However they are worded, all statements below give machine-learned estimates of the named method's results, not calculations or measurements. Some random noise has been added.

Property: binding energy Eb (energy cost of separating the pair) for neutral defects; system: Zr on Ge's site next to interstitial Na in diamond-cubic Ge (Fd-3m); ML-estimated DFT-HSE06 value: about 0.19 eV.
The binding energy of the added interstitial obtained with ML-estimated DFT-HSE06 for the defect in Ge made by adding the Cl_i defect to a vacancy with one B on neighbouring lattice sites (remark: all defects neutral) is 3.6 eV.
For a system consisting of B on Ge's site next to interstitial Co in zinc-blende SiGe (F-43m, an ordered alloy), the ML-estimated DFT-HSE06 binding energy (positive if they attract) (between neutral defects) is 1.4 eV.
The short answer is that the ML-estimated DFT-HSE06 pairing energy (positive = bound) for neutral defects for a vacancy of Ge next to Na on Ge's site in zinc-blende SiGe (F-43m, an ordered alloy) is about 2.7 eV.
The value we adopt for the ML-estimated DFT-HSE06 overall cluster binding energy (all species neutral, positive when more stable than the fully separated parts) of a monovacancy with one In and two N substituted in its first shell in diamond-cubic Ge (Fd-3m) is 4.4 eV.
When an yttrium–oxygen defect pair (Y_{Ge}–O_{i}) in diamond-cubic Ge is treated with ML-estimated DFT-HSE06, the association energy (neutral pair from neutral constituents, positive = bound) is 1.8 eV.
ML-estimated DFT-HSE06 predicts the sequential binding energy (energy with which the preformed neutral cluster holds one further neutral interstitial) for one Sc atom in an interstitial position attached to a vacancy whose nearest neighbours include one In in Si-I to be 2.8 eV.
ML-estimated DFT-HSE06 predicts the total association energy (energy released when the vacancy and all dopants come together, all species neutral) for a dopant-vacancy complex of composition As3BiV in diamond-cubic Ge (Fd-3m) to be 6.2 eV.
System: a complex of a vanadium substitutional and a bismuth substitutional in Si; functional: ML-estimated DFT-HSE06; E<sub>b</sub> (isolated defects minus complex) for neutral defects: 1.2 eV.
Here the binding energy Eb (neutral defects, positive means attraction) for a defect pair of scandium in an interstitial position and vanadium in an interstitial position in diamond cubic Si is given by ML-estimated DFT-HSE06 as about 1.3 eV.
